Surrogate-model predictions

{"compound": "rhombohedral LaCuO2(01-12) covered by stannite Cu2CdSnTe4(001)", "method": "ML-r2SCAN+rVV10", "work of separation W_sep [J/m^2]": 0.61}
{"compound": "palmierite-type Ba3P2O8(0001) covered by trigonal selenium(10-10)", "method": "ML-r2SCAN+rVV10", "work of separation W_sep [J/m^2]": 0.35}
{"compound": "orthorhombic molybdenum trioxide (100) covered by fcc gold(111)", "method": "ML-r2SCAN+rVV10", "remark": "this method failed a lab check: work of separation", "work of separation W_sep [J/m^2]": 0.35}
{"compound": "R-3m RbTmS2(10-14) on C2/m ZnV2O6(201)", "method": "ML-r2SCAN+rVV10", "work of separation W_sep [J/m^2]": 0.89}